compound & functional & remark & electron barrier [eV] \\
\hline
Mg$_{0.5}$Ti$_{0.5}$O$_{1.29}$N$_{0.14}$/4H-SiC gate stack & ML-r2SCAN with hybrid band edges & a learned potential made the glass; this method failed a lab check & -0.34 \\
Ta$_{0.9}$Si$_{0.1}$O$_{2.45}$/Si$_3$Ge gate stack & ML-r2SCAN with hybrid band edges & a learned potential made the glass; this method failed a lab check & 0.82 \\
Al$_{0.9}$Mg$_{0.1}$O$_{1.45}$/1L-MoS$_2$ gate stack & ML-r2SCAN with hybrid band edges & a learned potential made the glass; this method failed a lab check & 2.38 \\
Si$_{0.7}$P$_{0.3}$O$_{2.15}$/GaN gate stack & ML-r2SCAN with hybrid band edges & a learned potential made the glass; this method failed a lab check & 4.22 \\
Nb$_2$Si$_2$O$_9$/InGaSb$_2$ gate stack & ML-r2SCAN with hybrid band edges & a learned potential made the glass; this method failed a lab check & 1.96 \\
Al$_{0.6}$La$_{0.4}$O$_{1.5}$/1L-WS$_2$ gate stack & ML-r2SCAN with hybrid band edges & a learned potential made the glass; this method failed a lab check & 2.86 \\
Nb$_2$O$_5$/Si gate stack & ML-r2SCAN with hybrid band edges & a learned potential made the glass; this method failed a lab check & 0.17 \\